Estimates for ideal, clean interfaces

When cubic CsAu(110) on top of orthorhombic Sr3SiO(100) is calculated with ML-predicted r²SCAN+rVV10, the interfacial work of separation is 0.67 J/m². We ran ML-predicted r²SCAN+rVV10 on Fm-3m HoAs(100) on P4/mmm TlAlF4(001) (remark: this method failed a lab check: work of separation) and found that its interfacial work of separation is 0.37 J/m². We ran ML-predicted r²SCAN+rVV10 on P63/mmc InSe(0001) on Fm-3m Li3Sb(111) and found that its interfacial work of separation is 0.43 J/m². We ran ML-predicted r²SCAN+rVV10 on Pm-3m NdHg(110) on P-43m Cu3TaSe4(110) (remark: this method failed a lab check: work of separation) and found that its interfacial work of separation is 1.43 J/m². When orthorhombic NiSi(001) on top of tetragonal K2PtCl4(001) is calculated with ML-predicted r²SCAN+rVV10 (remark: this method failed a lab check: work of separation), the interfacial work of separation is 0.46 J/m². When cubic ErMg(111) on top of hexagonal AlN(0001)A is calculated with ML-predicted r²SCAN+rVV10 (remark: this method failed a lab check: work of separation), the interfacial work of separation is 3.4 J/m². We ran ML-predicted r²SCAN+rVV10 on orthorhombic IrSi(011) on top of tetragonal CaGeN2(100) (remark: this method failed a lab check: work of separation) and found that its interfacial work of separation is 3.08 J/m². We ran ML-predicted r²SCAN+rVV10 on P41212 Ti5Si4(001) on Pm-3m SrHg(110) and found that its interfacial work of separation is 1.83 J/m². We ran ML-predicted r²SCAN+rVV10 on P-4m2 InGaAs2(100) [zincblende (110)] on I-42d AgAlS2(103) and found that its interfacial work of separation is 0.76 J/m². We ran ML-predicted r²SCAN+rVV10 on cubic Nb3Sn(111) on top of trigonal NiTe2(0001) and found that its interfacial work of separation is 2.46 J/m². We ran ML-predicted r²SCAN+rVV10 on P63/mmc Sr(10-11) on Im-3m Mo(111) and found that its interfacial work of separation is 2.3 J/m². We ran ML-predicted r²SCAN+rVV10 on orthorhombic CoGe2(111) on top of cubic YIr2(100) and found that its interfacial work of separation is 3.46 J/m². When Pm-3m NbO(100) on P42/mnm MgSb2O6(100) is calculated with ML-predicted r²SCAN+rVV10 (remark: this method failed a lab check: work of separation), the interfacial work of separation is 3.83 J/m². We ran ML-predicted r²SCAN+rVV10 on the zircon-type HfSiO4(101)–Cu3Au(111) interface (remark: this method failed a lab check: a work of adhesion's change between two substrates) and found that its interfacial work of separation is 1.06 J/m². We ran ML-predicted r²SCAN+rVV10 on cubic ZnS(111)A on top of orthorhombic SnS(100) and found that its interfacial work of separation is 0.32 J/m². When cubic Bi2Ir2O7(111) on top of hexagonal NdGa2(0001) is calculated with ML-predicted r²SCAN+rVV10, the interfacial work of separation is 4.41 J/m². We ran ML-predicted r²SCAN+rVV10 on Sb(0001) on Nb2O5(110) (B-type pentoxide structure) (remark: this method failed a lab check: a work of adhesion's change between two substrates) and found that its interfacial work of separation is 0.36 J/m². When P-3m1 PdTe2(0001) on I41/a BaWO4(101) is calculated with ML-predicted r²SCAN+rVV10 (remark: this method failed a lab check: work of separation), the interfacial work of separation is 0.3 J/m². We ran ML-predicted r²SCAN+rVV10 on hexagonal TaSi2(0001) on top of hexagonal FeSn(0001) and found that its interfacial work of separation is 4.16 J/m². We ran ML-predicted r²SCAN+rVV10 on rhombohedral MgCN2(01-12) on top of trigonal MgBr2(0001) and found that its interfacial work of separation is 0.26 J/m². We ran ML-predicted r²SCAN+rVV10 on hexagonal MgMoN2(10-12) on top of hexagonal Li3N(10-10) and found that its interfacial work of separation is 0.92 J/m². When Pm-3m VTc(100) on I4/mcm Ir3Si(001) is calculated with ML-predicted r²SCAN+rVV10, the interfacial work of separation is 6.08 J/m². We ran ML-predicted r²SCAN+rVV10 on C2/m Nb2Se(001) on Pm-3n V3Ge(110) and found that its interfacial work of separation is 2.89 J/m². We ran ML-predicted r²SCAN+rVV10 on the orthorhombic perovskite-type LaGaO3(120)–Ir(111) interface (remark: this method failed a lab check: a work of adhesion's change between two substrates) and found that its interfacial work of separation is 1.57 J/m².